{"formula": "NbRh/AlAs (001) contact", "xc": "ML-r2SCAN with HSE06 band edges", "remark": "this method failed a lab check", "electron injection barrier [eV]": 0.84}
{"formula": "Pt2Te3/6H-SiC (000-1) contact", "xc": "ML-r2SCAN with HSE06 band edges", "remark": "this method failed a lab check", "electron injection barrier [eV]": 1.30}
{"formula": "TiCo3/ZnO (10-10) contact", "xc": "ML-r2SCAN with HSE06 band edges", "remark": "this method failed a lab check", "electron injection barrier [eV]": -0.24}
{"formula": "CuZn/O-terminated diamond (110) contact", "xc": "ML-r2SCAN with HSE06 band edges", "remark": "this method failed a lab check", "electron injection barrier [eV]": 3.75}
{"formula": "Ta2AlC on CdS(0001)", "xc": "ML-r2SCAN with HSE06 band edges", "remark": "this method failed a lab check", "electron injection barrier [eV]": -0.22}
{"formula": "MgGa2/H-terminated diamond (110) contact", "xc": "ML-r2SCAN with HSE06 band edges", "remark": "this method failed a lab check", "electron injection barrier [eV]": 4.85}
{"formula": "ScPt3/Ge (111) contact", "xc": "ML-r2SCAN with HSE06 band edges", "remark": "this method failed a lab check", "electron injection barrier [eV]": 0.63}
{"formula": "Ba on AlGaAs2(110)", "xc": "ML-r2SCAN with HSE06 band edges", "remark": "this method failed a lab check", "electron injection barrier [eV]": 0.76}